PbZrO3/KTaO3 on SrTiO3(001) / an ML model of a dielectric-dependent hybrid+SOC (remark: this method failed a lab check) / valence band lineup (first layer measured from the second layer): 1.16 eV
K₀.₅Ag₀.₅Nb₀.₅Sb₀.₅O₃/SrZrO₃ heterostructure grown on BiScO₃(001) / an ML model of a dielectric-dependent hybrid+SOC (remark: this method failed a lab check) / valence band lineup (first layer measured from the second layer): 0.47 eV
K₀.₅Ag₀.₅SbO₃/SrHf₀.₇₅Ti₀.₂₅O₃ heterostructure grown on SrTiO₃(001) / an ML model of a dielectric-dependent hybrid+SOC (remark: this method failed a lab check) / valence band lineup (first layer measured from the second layer): 0.65 eV
β-Al₁.₂₅In₀.₅Ga₀.₂₅O₃/β-Al₁.₅Ga₀.₅O₃ heterostructure grown on β-Ga₂O₃(010) / an ML model of a dielectric-dependent hybrid+SOC (remark: this method failed a lab check) / valence band lineup (first layer measured from the second layer): -0.02 eV
CaSnO₃/SrTiO₃ heterostructure grown on PrScO₃(001) / an ML model of a dielectric-dependent hybrid+SOC (remark: this method failed a lab check) / valence band lineup (first layer measured from the second layer): -1.09 eV
β-Al₁.₅In₀.₂₅Ga₀.₂₅O₃/β-Al₀.₇₅Ga₁.₂₅O₃ heterostructure grown on β-Al₀.₂₅Ga₁.₇₅O₃(010) / an ML model of a dielectric-dependent hybrid+SOC (remark: this method failed a lab check) / valence band lineup (first layer measured from the second layer): -0.22 eV
SrSnO₃/LaAl₀.₂₅Sc₀.₇₅O₃ heterostructure grown on SrHfO₃(001) / an ML model of a dielectric-dependent hybrid+SOC (remark: this method failed a lab check) / valence band lineup (first layer measured from the second layer): -0.65 eV
β-Al₀.₅In₀.₅GaO₃/β-In₀.₂₅Ga₁.₇₅O₃ heterostructure grown on β-Ga₂O₃(001) / an ML model of a dielectric-dependent hybrid+SOC (remark: this method failed a lab check) / valence band lineup (first layer measured from the second layer): 0.21 eV
Ba₀.₅Pb₀.₅TiO₃/NaTa₀.₅Sb₀.₅O₃ heterostructure grown on SrTiO₃(001) / an ML model of a dielectric-dependent hybrid+SOC (remark: this method failed a lab check) / valence band lineup (first layer measured from the second layer): 1.70 eV
β-Al₁.₂₅Ga₀.₇₅O₃/β-Al₁.₅Ga₀.₅O₃ heterostructure grown on β-Ga₂O₃(010) / an ML model of a dielectric-dependent hybrid+SOC (remark: this method failed a lab check) / valence band lineup (first layer measured from the second layer): 0.07 eV
β-Al₀.₅In₀.₅GaO₃/β-Al₀.₂₅Ga₁.₇₅O₃ heterostructure grown on β-Ga₂O₃(−201) / an ML model of a dielectric-dependent hybrid+SOC (remark: this method failed a lab check) / valence band lineup (first layer measured from the second layer): 0.42 eV
BaZrO₃/NaNbO₃ heterostructure grown on LaAl₀.₇₅Lu₀.₂₅O₃(001) / an ML model of a dielectric-dependent hybrid+SOC (remark: this method failed a lab check) / valence band lineup (first layer measured from the second layer): -0.04 eV
AgTaO₃/YScO₃ heterostructure grown on KTaO₃(001) / an ML model of a dielectric-dependent hybrid+SOC (remark: this method failed a lab check) / valence band lineup (first layer measured from the second layer): 0.63 eV
KTaO₃/NaSbO₃ heterostructure grown on CaTiO₃(001) / an ML model of a dielectric-dependent hybrid+SOC (remark: this method failed a lab check) / valence band lineup (first layer measured from the second layer): 0.76 eV
β-Al₀.₂₅In₀.₅Ga₁.₂₅O₃/β-In₀.₂₅Ga₁.₇₅O₃ heterostructure grown on β-Ga₂O₃(001) / an ML model of a dielectric-dependent hybrid+SOC (remark: this method failed a lab check) / valence band lineup (first layer measured from the second layer): 0.17 eV
La0.5Y0.5GaO3/LaScO3 on BaTiO3(001) / an ML model of a dielectric-dependent hybrid+SOC (remark: this method failed a lab check) / valence band lineup (first layer measured from the second layer): -0.09 eV